Machine-learning estimates, not calculations

We ran ML-estimated HSE06 on a complex of a single Mg atom replacing Al and Fe substituting for Al at nearest-neighbour separation in wurtzite AlN and found that its binding energy of the +1 complex is 0.25 eV.
We ran ML-HSE06 on substitutional La on the Hf site directly beside the O-on-Hf substitution in monoclinic HfO2 and found that its complex binding energy, La_Hf(-1) + O_Hf(-2) → La_Hf–O_Hf(-3) is 0.62 eV.
We ran ML-HSE06 on Fe at an interstitial site adjacent to one In atom in place of a host Ge atom in quartz-type GeO2 and found that its neutral binding energy is 3.74 eV.
When the nearest-neighbour pair of As occupying one Ga site and the Si_Ga substitutional defect in β-Ga2O3 is calculated with ML-predicted HSE06, the binding energy of the neutral pair is 0.11 eV.
We ran ML-predicted HSE06 on one Be atom in place of a host Al atom next to the C-on-O substitution in alpha-Al2O3 (remark: shallow levels aren't counted) and found that its thermodynamic +5/+3 level above the valence band is 1.4 eV.
When one Mn atom in an interstitial position and one Hf atom in place of a host Si atom side by side in 4H-SiC is calculated with ML-estimated HSE06, the energy gain upon Hf_Si(0) + Mn_i(-1) → Hf_Si–Mn_i(-1) is 0.57 eV.
When mobile interstitial Se carrying total charge +2 in wurtzite ZnO is calculated with ML-predicted r2SCAN, the rate-limiting migration barrier is 0.82 eV.
We ran ML-estimated HSE06 on one Se atom in place of a host Si atom paired with the K interstitial at nearest-neighbour distance in silicon and found that its energy released by the reaction Se_Si(0) + K_i(+1) → Se_Si–K_i(+1) is 0.53 eV.
We ran ML-predicted HSE06 on substitutional Hf on the Zr site next to Fe occupying one Zr site in monoclinic ZrO2 and found that its binding energy of the complex formed via Fe_Zr(-2) + Hf_Zr(0) → Fe_Zr–Hf_Zr(-2) is 0.02 eV.
We ran ML-estimated HSE06 on fluorine substituting for nitrogen next to a Ga_N substitution in cubic BN (remark: shallow levels aren't counted) and found that its thermodynamic charge transition level (+2/+1) from the valence band is 1.64 eV.
When In in place of one Ga atom next to Sn at a Ga site in ZB GaAs is calculated with ML-estimated HSE06, the binding energy of the neutral pair is -0.02 eV.
We ran ML-estimated HSE06 on an interstitial Be atom and S substituting for N side by side in wurtzite GaN and found that its binding energy (positive if they attract) (between neutral defects) is -0.38 eV.
We ran ML-estimated HSE06 on a complex of the V_O defect and Ta substituting for Sn at nearest-neighbour separation in litharge-type SnO and found that its equilibrium binding energy at mid-gap is 0.02 eV.
We ran ML-estimated HSE06 on a complex of the Hf_In substitutional defect and Na occupying one In site at nearest-neighbour separation in bixbyite In2O3 (Ia-3) (remark: shallow levels aren't counted) and found that its 0/-1 level relative to the VBM is 0.69 eV.
We ran ML-HSE06 on a complex of a P_Zn substitution and tungsten in place of one zinc atom in zinc-blende ZnS (F-43m) (remark: shallow levels aren't counted) and found that its transition level above valence band (+1/0) is 2.14 eV.
We ran ML-estimated r2SCAN on the interstitial Re atom in charge state +1 in MgO (Fm-3m) (rock-salt) and found that its long-range migration barrier is 1.36 eV.